Surrogate-model predictions

A substitutional N impurity at the O site complexed with Be in an interstitial position (N_O–Be_i) in monoclinic hafnium oxide in No. 14 was studied in ML-predicted HSE06 hybrid DFT, where its binding energy (positive if they attract) (N_O(+5) + Be_i(+2) → N_O–Be_i(+7)) equals -1.53 eV.
Pt migration by the interstitial mechanism in LiTaO3 in R3c (rhombohedral, charge +2) was studied in surrogate HSE06 hybrid DFT, where its migration barrier equals 2.14 eV.
Interstitial C next to interstitial Li in diamond cubic Si in Fd-3m was studied in estimated HSE06 hybrid DFT (remark: shallow levels aren't counted), where its transition level below conduction band (+1/0) equals 0.62 eV.
A substitutional Ca impurity at the Ga site complexed with Ni in an interstitial position (Ca_Ga–Ni_i) in wurtzite gallium nitride in No. 186 was studied in estimated HSE06 hybrid DFT (remark: shallow levels aren't counted), where its transition level above valence band (0/-1) equals 2.45 eV.
Pt_i migration in zinc-blende ZnS in No. 216 (neutral) was studied in ML-predicted HSE06 hybrid DFT, where its migration barrier equals 0.88 eV.
A substitutional Be impurity at the Ga site complexed with N in an interstitial position (Be_Ga–N_i) in monoclinic gallium oxide was studied in ML-HSE06 hybrid DFT (remark: shallow levels aren't counted), where its transition level above valence band (+1/0) equals 2.09 eV.
Within ML-estimated HSE06 hybrid DFT, interstitial Ni next to interstitial O in zinc-blende InP in F-43m is found to have a binding energy (positive if they attract) (between neutral defects) of 0.34 eV.
A substitutional N impurity at the O site complexed with a substitutional Zn impurity at the Si site (N_O–Zn_Si) in alpha-quartz silica in No. 154 was studied in surrogate HSE06 hybrid DFT, where its binding energy (positive if they attract) (N_O(-1) + Zn_Si(-2) → N_O–Zn_Si(-3)) equals -1.99 eV.
Within surrogate HSE06 hybrid DFT, a substitutional C impurity at the P site complexed with a substitutional Ca impurity at the Ga site (C_P–Ca_Ga) in 3C-gallium phosphide is found to have a binding energy (positive if they attract) (C_P(-1) + Ca_Ga(-1) + h⁺ → C_P–Ca_Ga(-1)) of 0.22 eV.
A substitutional Mn impurity at the Al site complexed with a substitutional Zr impurity at the Al site (Mn_Al–Zr_Al) in wurtzite aluminum nitride was studied in ML-HSE06 hybrid DFT, where its binding energy (positive if they attract) (Mn_Al(+2) + Zr_Al(+1) → Mn_Al–Zr_Al(+3)) equals -1.02 eV.
Within ML-HSE06 hybrid DFT, a substitutional P impurity at the C site complexed with a substitutional Sb impurity at the Si site (P_C–Sb_Si) in 4H-silicon carbide in No. 186 is found to have a binding energy (positive if they attract) (Fermi level at mid-gap) of -0.74 eV.
V_O-mediated N_O diffusion in wurtzite zinc oxide in No. 186 (-1 charge state) was studied in ML-r2SCAN meta-GGA, where its migration barrier equals 2.69 eV.